Estimates for ideal, clean interfaces

compound, method, work of separation W_sep [J m-2]
Pc Ag2ZnSiO4(010) on Cmc21 Gd3GaO6(110), ML-r2SCAN+rVV10, 1.86